Estimates, from a fitted model

compound | ML-estimated band gap [electron-volts]
W3Rh10O24, 1.2
TlAlBaF6, 6.3
Rb2AgY0.9La0.1Cl6, 5.0
K2Sb4O11, 3.3
LiCuZnSnS4, 1.8
La4S0.06Se2.94O4, 1.9
Cd3As1.6P0.4, 0.12
Sb2S2.85Se0.15, 1.6
Al0.1Ga0.85As0.15P0.9, 2.1
YPSe2O8, 5.3
BaAl2Sn0.1Ge0.9Se6, 2.5
rhombohedral Mg2KBBr2O3 [#155], 6.7
CuIn3Ag2Se6, 1.1
HgBi2Se4, 0.60
orthorhombic Pd3La2ZnO10 [#21], 1.5
GaBa2AgSe4, 2.0
Cs2IrI6O18, 2.2
Ba0.97In0.03Li4B2O6, 6.0
PtGe0.01Si0.99O4, 2.4
Yb2MnNiO6, 1.6
P0.2N0.8, 4.4
V2ErTbO8, 3.5
Sm0.75Nd0.25CrO3, 3.0
Ba4S8Bi3F, 1.3